ML-r2SCAN shifted to the HSE06 gap gives Sr5N4 (Cmce) a predicted optical absorption onset relative to E<sub>g</sub> of 0.213 eV.
ML-r2SCAN shifted to the HSE06 gap gives K2NaScO3 (Cmme) a predicted optical absorption onset relative to E<sub>g</sub> of 0.412 eV.
ML-r2SCAN shifted to the HSE06 gap gives F<sub>5</sub>KTh (P-1) a predicted optical absorption onset relative to E<sub>g</sub> of 0.151 eV.
ML-r2SCAN shifted to the HSE06 gap gives K3YSc2S6 (C2/m) a predicted optical absorption onset relative to E<sub>g</sub> of 0.774 eV.